# ML estimates for possibly hypothetical materials (not simulated directly)

Q: What does ML-r²SCAN give for La₂RhGe [Amm2, No. 38]?
A: The K0 is 67 GPa.

Task: estimate the ML-r²SCAN+rVV10 result for Cs₃Cu₂Cl₇ [Ccce, No. 68].
Answer: K0 21.1 GPa

Q: What does ML-r²SCAN give for La₈Ru₂Ir₃ [C2/m, No. 12]?
A: The K0 is 44.0 GPa.

Q: What does ML-r²SCAN give for Ba₂Au₄Cu₃P [P4̄m2, No. 115]?
A: The K0 is 76 GPa.